Estimates for ideal, clean interfaces

Q: What does ML-estimated r2SCAN+rVV10 give for fluorite-type PtIn₂(110)/tetragonal WSi₂(001)?
A: The work of separation is 2.34 J m-2.

Task: estimate the ML-estimated r2SCAN+rVV10 result for Pm-3m HoTl(100) on Im-3m K(100).
Answer: work of separation 1.01 J m-2

Q: What does ML-estimated r2SCAN+rVV10 give for orthorhombic Ru₅Si₃(010)/rhombohedral InSe(0001) (remark: this method failed a lab check: work of separation)?
A: The work of separation is 0.78 J m-2.

Q: What does ML-estimated r2SCAN+rVV10 give for Fd-3m ZnAl2O4(110) on Pnma GdScO3(100)?
A: The work of separation is 3.25 J m-2.

Task: estimate the ML-estimated r2SCAN+rVV10 result for tetragonal MoO₂(100)/cubic ZrB₁₂(110).
Answer: work of separation 2.53 J m-2

Q: What does ML-estimated r2SCAN+rVV10 give for cubic CoAl(111)/rhombohedral YOF(0001) (remark: this method failed a lab check: work of separation)?
A: The work of separation is 1.18 J m-2.

Q: What does ML-estimated r2SCAN+rVV10 give for orthorhombic Y₃Ge₅(010)/hexagonal close-packed Os(101̄1)?
A: The work of separation is 3.78 J m-2.

Q: What does ML-estimated r2SCAN+rVV10 give for I4/mmm In(110) on R-3m BaTiF6(10-10) (remark: this method failed a lab check: work of separation)?
A: The work of separation is 0.23 J m-2.